According to ML-DFT (r2SCAN), Mg8Cd7As6Se6 [#6] has a r2SCAN high-frequency relative permittivity of 7.0.
According to ML-r2SCAN+rVV10 with HSE06 band edges, Ag(111) on CeO2(111) (fluorite structure) has an n-type Schottky barrier height of 0.8 eV.
According to ML-DFT (r2SCAN), amorphous La0.5Si0.43Al0.07OxNy (N/(N+O) = 0.1) (remark: a learned potential made the glass) has an estimated energy gap including band tails of 3.8 eV.
At the ML-DFT (r2SCAN) level, NbPd6Cd [#39] shows a bulk elastic modulus of 179 GPa.
At the ML-DFT (r2SCAN) level, La5Te2Cd [#140] shows a bulk elastic modulus of 46 GPa.
According to ML-DFT (r2SCAN), the (010) surface of ErNiSi3 [Cmmm] has a vacuum work function of 5.2 eV.
At the ML-DFT (r2SCAN) level, MgMo2Pt3 [P4/mmm] shows a plasma energy ħω_p of 5.4 eV.
According to ML-r2SCAN+rVV10 with HSE06 band edges, a face-centered cubic Al (111) contact to SnSe (100) (Pnma) (remark: this method failed a lab check) has an n-type Schottky barrier height of 0.4 eV.